According to ML-r²SCAN+U and HSE06, V6GaBiO13 (Cm) has an ε(0) of 21.
According to ML-HSE06, Sc2GeO5 (C2/c) has an estimated band gap Eg of 6.2 eV.